Surrogate-model predictions

Calculations on hexagonal Co(0001)/cubic SnF3(110) with estimated r2SCAN+rVV10 (remark: this method failed a lab check: work of separation) yield a work of separation of 1 J/m².
Calculations on Pm-3m PrCd(111) on Pm-3m AuZn(110) with estimated r2SCAN+rVV10 yield a work of separation of 2.2 J/m².